crystal; functional; remark; electron barrier [eV]
interface between Hf₃Ge₂ and 4H-SiC(0001); ML-r2SCAN with HSE06 band edges; this method failed a lab check; 0.95